Surrogate-model predictions

Task: estimate the estimated r²SCAN+rVV10 result for AgMg(110) in contact with Y₂O₃(110) (bixbyite structure) (remark: this method failed a lab check: a work of adhesion's change between two substrates).
Answer: interfacial cleavage energy 1.41 J/m²

Task: estimate the estimated r²SCAN+rVV10 result for the NbPd₃(101) (I4/mmm)/Ni₂Si(100) (Pnma) interface.
Answer: work of separation (WoS) 4.84 J/m²

Q: What does estimated r²SCAN+rVV10 give for the Cs₂ZrCl₆(110) (Fm-3m)/Ba₂ZrS₄(001) (I4/mmm) interface?
A: The work of separation (WoS) is 0.22 J/m².

Q: What does estimated r²SCAN+rVV10 give for Pnma SrZrO3(010) on R-3m NaInSe2(10-14)?
A: The work of separation (WoS) is 1.05 J/m².

Task: estimate the estimated r²SCAN+rVV10 result for P-3m1 Sb2Te(0001) on R-3c Fe2O3(0001) (remark: this method failed a lab check: work of separation).
Answer: work of separation (WoS) 0.68 J/m²

Q: What does estimated r²SCAN+rVV10 give for the PdCu₃(111) (Pm-3m)/Mg(10-10) (P6₃/mmc) interface?
A: The work of separation (WoS) is 2.57 J/m².

Q: What does estimated r²SCAN+rVV10 give for the SnO₂(100) (P4₂/mnm)/SrMg₂Sb₂(0001) (P-3m1) interface?
A: The work of separation (WoS) is 1.25 J/m².

Task: estimate the estimated r²SCAN+rVV10 result for the SrGa₄(112) (I4/mmm)/Si(100) (Fd-3m) interface (remark: this method failed a lab check: work of separation).
Answer: work of separation (WoS) 1.59 J/m²

Task: estimate the estimated r²SCAN+rVV10 result for the MoGe₂(001) (Pnma)/Sc₂S₃(001) (Fddd) interface (remark: this method failed a lab check: work of separation).
Answer: work of separation (WoS) 1.13 J/m²

Q: What does estimated r²SCAN+rVV10 give for the NiSb₂(110) (Pnnm)/CaZn₂As₂(10-11) (P-3m1) interface (remark: this method failed a lab check: work of separation)?
A: The work of separation (WoS) is 0.91 J/m².

Q: What does estimated r²SCAN+rVV10 give for Fm-3m YSe(100) on I4/mcm Ni2B(101)?
A: The work of separation (WoS) is 2.59 J/m².

Task: estimate the estimated r²SCAN+rVV10 result for the La₂BiO₂(103) (I4/mmm)/Rh(100) (Fm-3m) interface.
Answer: work of separation (WoS) 2.34 J/m²

Task: estimate the estimated r²SCAN+rVV10 result for P-6m2 MoP(10-11) on Fm-3m Au(100).
Answer: work of separation (WoS) 2.74 J/m²

Q: What does estimated r²SCAN+rVV10 give for the Ti₆O(10-10) (P-31c)/ZnGeN₂(100) (Pna2₁) interface (remark: this method failed a lab check: work of separation)?
A: The work of separation (WoS) is 3.82 J/m².

Task: estimate the estimated r²SCAN+rVV10 result for the W₂C(010) (Pbcn)/PrCd(110) (Pm-3m) interface.
Answer: work of separation (WoS) 3.43 J/m²

Task: estimate the estimated r²SCAN+rVV10 result for the TiTc(100) (Pm-3m)/KNdS₂(10-14) (R-3m) interface (remark: this method failed a lab check: work of separation).
Answer: work of separation (WoS) 1.75 J/m²

Task: estimate the estimated r²SCAN+rVV10 result for the LaMg(100) (Pm-3m)/Pd₃Te₂(110) (Cmcm) interface.
Answer: work of separation (WoS) 3.06 J/m²

Task: estimate the estimated r²SCAN+rVV10 result for Os(0001) in contact with Zr-terminated SrZrO₃(101) (orthorhombic perovskite structure) (remark: this method failed a lab check: a work of adhesion's change between two substrates).
Answer: interfacial cleavage energy 1.57 J/m²

Task: estimate the estimated r²SCAN+rVV10 result for the GaN(111)A (F-43m)/CdCl₂(0001) (R-3m) interface.
Answer: work of separation (WoS) 0.68 J/m²

Task: estimate the estimated r²SCAN+rVV10 result for the Pt(111) (Fm-3m)/Pt₂Ge(11-21) (P-62m) interface.
Answer: work of separation (WoS) 3.5 J/m²

Q: What does estimated r²SCAN+rVV10 give for the Nb₃Al₂C(110) (P4₁32)/Gd₂Sn₂O₇(110) (Fd-3m) interface (remark: this method failed a lab check: work of separation)?
A: The work of separation (WoS) is 2.22 J/m².

Task: estimate the estimated r²SCAN+rVV10 result for the Ni₃Se₂(01-12) (R32)/Cd(10-10) (P6₃/mmc) interface.
Answer: work of separation (WoS) 1.09 J/m²

Q: What does estimated r²SCAN+rVV10 give for Hf(0001) on K-ended KMgF3(001) (cubic perovskite structure) (remark: this method failed a lab check: a work of adhesion's change between two substrates)?
A: The interfacial cleavage energy is 0.56 J/m².

Q: What does estimated r²SCAN+rVV10 give for the LaRh₂(111) (Fd-3m)/Pd(100) (Fm-3m) interface?
A: The work of separation (WoS) is 3.48 J/m².

Q: What does estimated r²SCAN+rVV10 give for P4/mmm Sr2Nb5O9(001) on I4/mmm In(001)?
A: The work of separation (WoS) is 0.87 J/m².

Task: estimate the estimated r²SCAN+rVV10 result for the HfH₂(101) (I4/mmm)/TiO₂(112) (I4₁/amd) interface (remark: this method failed a lab check: work of separation).
Answer: work of separation (WoS) 1.55 J/m²

Q: What does estimated r²SCAN+rVV10 give for the Si(100) (Fd-3m)/LaAlO₃(100) (Pm-3m) interface?
A: The work of separation (WoS) is 2.4 J/m².

Task: estimate the estimated r²SCAN+rVV10 result for the TiAl(110) (P4/mmm)/ZnSb₂O₆(100) (P4₂/mnm) interface (remark: this method failed a lab check: work of separation).
Answer: work of separation (WoS) 3.79 J/m²

Q: What does estimated r²SCAN+rVV10 give for the Ag(100) (Fm-3m)/SrCaSi(001) (Pnma) interface (remark: this method failed a lab check: work of separation)?
A: The work of separation (WoS) is 1.4 J/m².

Q: What does estimated r²SCAN+rVV10 give for the CaNb₂O₆(010) (Pbcn)/OsP₂(010) (Pnnm) interface?
A: The work of separation (WoS) is 0.83 J/m².

Task: estimate the estimated r²SCAN+rVV10 result for the Mg(10-11) (P6₃/mmc)/Ba₃As₂O₈(01-12) (R-3m) interface (remark: this method failed a lab check: work of separation).
Answer: work of separation (WoS) 0.88 J/m²

Task: estimate the estimated r²SCAN+rVV10 result for the BN(110) (F-43m)/Ba₃GeO(010) (Pnma) interface.
Answer: work of separation (WoS) 0.85 J/m²